Estimated by a model fitted to DFT

crystal & method & remark & separation work [J/m²] \\
\hline
cubic InSb(100) on a cubic YNiBi(100) substrate & estimated r2SCAN+rVV10 & - & 1.83 \\
hexagonal BaAg$_{5}$(10-10) on a cubic GaAs(100) substrate & estimated r2SCAN+rVV10 & this method failed a lab check: work of separation & 1.49 \\
Pm-3m BaNbO3(111) on Fd-3m ZnGa2O4(111) & estimated r2SCAN+rVV10 & this method failed a lab check: work of separation & 3.17 \\
Pnma IrGe(001) on Pm-3m YbIn(111) & estimated r2SCAN+rVV10 & - & 2.42 \\
CaF2-type NiSi$_{2}$(111) on a D0a Cu$_{3}$Al(100) substrate & estimated r2SCAN+rVV10 & - & 2.48 \\
monoclinic Bi$_{2}$Se$_{3}$O$_{10}$(100) on a rhombohedral Bi$_{2}$Se$_{3}$(0001) substrate & estimated r2SCAN+rVV10 & - & 0.19 \\
Pnma NiSi(111) on P6/mmm MgB2(10-10) & estimated r2SCAN+rVV10 & - & 3.69 \\
Pa-3 PtAs2(100) on I-42m Cu2CdGeTe4(001) & estimated r2SCAN+rVV10 & - & 0.97 \\
ε-Ni$_{3}$N(11-21) on a hexagonal Mg(10-11) substrate & estimated r2SCAN+rVV10 & - & 2.97 \\
hexagonal perovskite Ba$_{5}$Ta$_{4}$O$_{15}$(0001) on a NaCl-type TmN(100) substrate & estimated r2SCAN+rVV10 & - & 0.58 \\
R-3c Fe2O3(10-11) on Fm-3m Rb2PtCl6(100) & estimated r2SCAN+rVV10 & - & 0.29 \\
tetragonal Nb$_{4}$N$_{5}$(001) on a cubic HfRu(100) substrate & estimated r2SCAN+rVV10 & - & 3.96 \\